Output of a DFT surrogate (not calculations).

When ordered Ta0.5Nb2.5Sn (P4_2/mcm, tetragonal) is calculated with ML-DFT (r2SCAN), the formation energy is -0.14 eV per atom.